Estimates for ideal, clean interfaces

Formula	Method	Remark	Result
cadmium(0001) deposited on cubic gallium nitride (110)	ML-r2SCAN+rVV10	this method failed a lab check: work of separation	work of separation (WoS) 1.11 J/m2
Nb3B4(001) deposited on TiGa3(112)	ML-r2SCAN+rVV10	-	work of separation (WoS) 3.71 J/m2
aluminum arsenide (110) deposited on boron phosphide (110)	ML-r2SCAN+rVV10	-	work of separation (WoS) 1.45 J/m2
niobium phosphide (101) deposited on tungsten diselenide (0001)	ML-r2SCAN+rVV10	this method failed a lab check: work of separation	work of separation (WoS) 0.46 J/m2
P2/c YTaO4(001) on Pnna BiTaO4(010)	ML-r2SCAN+rVV10	-	work of separation (WoS) 0.53 J/m2
calcium orthovanadate (100) deposited on InGaN2(110) [wurtzite (10-10)]	ML-r2SCAN+rVV10	-	work of separation (WoS) 1.84 J/m2
Fddd Sc2S3(001) on I-42d CuGaS2(110)	ML-r2SCAN+rVV10	-	work of separation (WoS) 1.23 J/m2
gadolinium tantalate (010) deposited on neodymium oxysulfide (0001)	ML-r2SCAN+rVV10	-	work of separation (WoS) 1.29 J/m2
osmium(10-11) deposited on pentatungsten trisilicide (110)	ML-r2SCAN+rVV10	-	work of separation (WoS) 6.01 J/m2
P21/c Pd7Se2(10-1) on R-3m KLaO2(10-14)	ML-r2SCAN+rVV10	this method failed a lab check: work of separation	work of separation (WoS) 1.04 J/m2
nickel(111) on a palladium silicide (0001) (Fe2P structure) substrate	ML-r2SCAN+rVV10	this method has passed no lab check, and failed one on pairs that react	interfacial cleavage energy 3.46 J/m2
SrTl(110) deposited on silicon(100)	ML-r2SCAN+rVV10	this method failed a lab check: work of separation	work of separation (WoS) 2.15 J/m2
Fm-3m Au(111) on I-42d ZnSiAs2(110)	ML-r2SCAN+rVV10	this method failed a lab check: work of separation	work of separation (WoS) 1.36 J/m2
Sr2SnS4(100) deposited on calcium pyrotantalate (110)	ML-r2SCAN+rVV10	-	work of separation (WoS) 0.62 J/m2
nickel(111) deposited on PtCoO2(0001)	ML-r2SCAN+rVV10	-	work of separation (WoS) 5.63 J/m2
yttrium dodecaboride (110) deposited on tungsten mononitride (0001)	ML-r2SCAN+rVV10	-	work of separation (WoS) 5.59 J/m2
Ti4O5(001) deposited on barium nickelate (11-20)	ML-r2SCAN+rVV10	this method failed a lab check: work of separation	work of separation (WoS) 2.73 J/m2
barium hexafluorogermanate (10-10) deposited on Ba2OTe(001)	ML-r2SCAN+rVV10	-	work of separation (WoS) 0.33 J/m2
lithium fluoride (100) deposited on BeO2H2(001)	ML-r2SCAN+rVV10	-	work of separation (WoS) 0.26 J/m2
tantalum disilicide (0001) deposited on barium hexafluorotitanate (11-20)	ML-r2SCAN+rVV10	this method failed a lab check: work of separation	work of separation (WoS) 0.76 J/m2
Fm-3m Fe3Si(100) on Pnma SrSnO3(001)	ML-r2SCAN+rVV10	this method failed a lab check: work of separation	work of separation (WoS) 2.84 J/m2
pentavanadium trisilicide (100) deposited on magnesium bismuthate (100)	ML-r2SCAN+rVV10	this method failed a lab check: work of separation	work of separation (WoS) 5.7 J/m2
hexagonal lanthanum(0001) deposited on Ca3SnO(110)	ML-r2SCAN+rVV10	this method failed a lab check: work of separation	work of separation (WoS) 1.05 J/m2
vanadium(110) on a sodium tantalate (010) (orthorhombic perovskite structure) substrate	ML-r2SCAN+rVV10	this method failed a lab check: a work of adhesion's change between two substrates	interfacial cleavage energy 1.23 J/m2